Machine-learning estimates, not calculations

[estimated r2SCAN+rVV10] W(111) (Im-3m) on orthorhombic Ni₃B(010): interface separation energy = 5.81 J/m^2
[estimated r2SCAN+rVV10] cubic YPt₃(111) on tetragonal Pt₃Ge(101): interface separation energy = 3.41 J/m^2
[estimated r2SCAN+rVV10] P63/mmc Ta2AlC(0001) on C2/c GdNbO4(110) (remark: this method failed a lab check: work of separation): interface separation energy = 1.77 J/m^2
[estimated r2SCAN+rVV10] tetragonal MnIr(112) on cubic MgAu(110): interface separation energy = 2.96 J/m^2
[estimated r2SCAN+rVV10] hexagonal Ti(0001) on tetragonal SnO₂(100) (remark: this method failed a lab check: work of separation): interface separation energy = 5.81 J/m^2
[estimated r2SCAN+rVV10] cubic TiPtGe(100) on tetragonal BaO₂(001): interface separation energy = 0.94 J/m^2
[estimated r2SCAN+rVV10] tetragonal Zr₅Te₄(100) on W(110) (Im-3m): interface separation energy = 1.99 J/m^2
[estimated r2SCAN+rVV10] cubic Au(110) on hexagonal Sc₅Si₃(0001): interface separation energy = 3.99 J/m^2